Ba5(AsO4)3Cl (P63/m) by ML-DFT-r2SCAN → electron band mass 0.5 mₑ
C4H7AgN2O3 (C2221) by ML-r2SCAN+rVV10 → electron band mass 3 mₑ
B1 Cl2 F12 H11 Hg1 O3 (P-1) by ML-r2SCAN+rVV10 → electron band mass 1.8 mₑ
Ni1 O6 Sc2 Sn1 (C2/c) by ML-r2SCAN+U → electron band mass 0.6 mₑ